# Estimates from a network trained on simulations for known or invented materials (not first-principles results)

Within ML-r2SCAN with HSE06 band edges, a Mg atom occupying an In lattice site in Ga7InO12 in P-1 (remark: further charges may be stable) is found to have a (0/−) charge transition level above the VBM of 1.35 eV.

Cu2GeSe3(010) covered by ScNbO4(110) was studied in ML-r2SCAN+rVV10 (remark: this method failed a lab check), where its work per unit area to separate the interface into two free surfaces equals 0.79 J/m².

B6Mg12Si2Sn in R-3m was studied in ML-r2SCAN, where its predicted bandgap equals 0.00 eV.

Within ML-HSE06, Li2NdO12Os2Se3 in P3m1 (remark: 4f levels left out) is found to have a predicted bandgap of 1.35 eV.